formula & space group & theory & imaginary dielectric function ε$_2$ (interband only) at 1 eV \\
\hline
trigonal Ce$_2$FeCoB$_{10}$ & P$\bar{3}$, trigonal & ML-r2SCAN & 30.7 \\
orthorhombic Cr$_6$MoIr & Amm2, orthorhombic & ML-r2SCAN & 36.8 \\
YMgPt2Ga & I-4m2 & ML-r2SCAN & 33.4 \\
Rh2IrGa & I-4m2 & ML-r2SCAN & 57 \\
cubic YNb$_4$Ga$_{12}$ & Im$\bar{3}$, cubic & ML-r2SCAN & 33.0 \\
ZnCo8Cu7Sn8 & Im-3m & ML-r2SCAN & 34.5 \\
Er2Cu2SnPb & F-43m & ML-r2SCAN & 7.8 \\
tetragonal Mg$_3$Sc$_2$ & I4/mmm, tetragonal & ML-r2SCAN & 46.4 \\
cubic ScPt$_7$ & Fm$\bar{3}$m, cubic & ML-r2SCAN & 51.1 \\
orthorhombic Ba$_2$Rh$_5$Al$_5$ & Amm2, orthorhombic & ML-r2SCAN & 37.9 \\
rhombohedral YScP$_2$ & R$\bar{3}$m, rhombohedral & ML-r2SCAN & 5.8 \\
Cu2AsF & R3m & ML-r2SCAN+rVV10 & 13.8 \\